β-Al0.75Ga1.25O3/β-Al1.25Ga0.75O3 on β-Ga2O3(−201); an ML model of a dielectric-dependent hybrid + SOC (remark: this method failed a lab check); valence-band offset (first layer minus the second layer) 0.2 eV